At the ML-HSE06 + SOC level, an InxAl1−xAs (x = 0.9375)/In0.75Al0.125Ga0.125As0.75Sb0.25 heterostructure, (001) orientation, at the in-plane lattice constant of Al0.0625Ga0.9375Sb (remark: this method failed a lab check) shows an electron barrier from the first layer into the second of 0.16 eV. According to ML-r2SCAN+rVV10 with HSE06 band edges, monolayer TiS3 on Au(100) (remark: this method failed a lab check) has an electron barrier of 0.25 eV. According to ML-HSE06 hybrid DFT, Co6 Fe6 Mn5 Se6 V8 (No. 217) has a predicted band gap of 0.00 eV. At the ML-r2SCAN meta-GGA level, amorphous La19.4Ti9.2Ta5.1Ba2.9O63.3 (remark: a learned potential made the glass) shows a static dielectric constant of 22.3. According to ML-r2SCAN meta-GGA, Ti2AlN on diamond(111) has an interface energy of 1.00 J/m². At the ML-r2SCAN with HSE06 band edges level, a Gd_i center in gadolinium oxyhydroxide (No. 111) (remark: further charges may be stable) shows a transition level above valence band (+1/0) of 4.91 eV. At the ML-r2SCAN with HSE06 band edges level, a Br_O center in titanium dioxide (No. 12) (remark: further charges may be stable) shows a transition level above valence band (+1/0) of 3.96 eV. At the ML-r2SCAN+rVV10 level, As2Te3(001) [C2/m] with a Ti2AlC(0001) [P63/mmc] overlayer (remark: this method failed a lab check) shows a work of separation of 3.47 J/m². According to ML-r2SCAN+U, Tm2O2Se (P6322) has a hole mass of 0.85 m_e. At the ML-r2SCAN+rVV10 with HSE06 band edges level, the Zr(0001)/1L-BiOCl junction (remark: this method failed a lab check) shows an electron barrier of 0.60 eV. According to ML-r2SCAN meta-GGA, a (011)-oriented surface of Hf1 O3 Zn1 (No. 62) has an ionization potential of 6.54 eV. At the ML-r2SCAN on a learned potential's paths level, Sr migration by the vacancy mechanism in Sr2TiO4 (P21/c) (charge: 2, path: the easiest) shows a migration barrier of 1.66 eV. At the ML-r2SCAN meta-GGA level, SmPtSi3 (I4mm) shows a bulk modulus of 130 GPa. At the ML-r2SCAN+rVV10 with HSE06 band edges level, Sb2Te3(0001) [R-3m] grown on Pb2ZrTiO6(100) [I4mm] [perovskite (110)] shows a valence offset (film less substrate) of 1.59 eV. According to ML-r2SCAN meta-GGA, a (010)-oriented surface of Bi6 La1 O36 Y17 (No. 1) has an ionization potential of 4.62 eV. According to ML-r2SCAN, quasi-harmonic to first order, ordered Ca2Si0.5Sn0.5O4 (No. 122) has a mean linear thermal expansion at 300 K by r2SCAN of 10.0 10⁻⁶/K. At the ML-HSE06 hybrid DFT level, a Fe_Rh center in F1 Rh1 Se1 (No. 11) (remark: further charges may be stable) shows a transition level above valence band (+1/0) of 0.01 eV. At the ML-r2SCAN meta-GGA level, ordered Al0.625Ga0.375 (No. 138) shows a bulk modulus of 79 GPa. At the ML-r2SCAN+U level, As4 H1 Na5 Ni3 O16 (No. 1) shows a shear modulus of 38.9 GPa. According to ML-r2SCAN+rVV10, amorphous N34Co27P39 at 2.086 g/cm³ (remark: a learned potential made the glass) has a Young's modulus of 125 GPa. According to ML-PBEsol + SOC, Ir1 Pt1 Sb1 Si1 Sn1 (No. 62) has a resistivity at 300 K of 31.0 μΩ cm. According to ML-r2SCAN meta-GGA, boron arsenate (No. 88) has a mean lattice thermal conductivity with one isotope of each element at 300 K by the Boltzmann equation in r2SCAN of 24.9 W/(m K). At the ML-r2SCAN+rVV10 with HSE06 band edges level, GeSe(001) [Pnma] grown on ZrO2(100) [P42/nmc] shows a valence offset (film less substrate) of 3.22 eV. According to ML-r2SCAN, quasi-harmonic to first order, Y2Mn13Al2Ge5 (P4/mmm) has a mean linear thermal expansion at 300 K by r2SCAN of 14.3 10⁻⁶/K.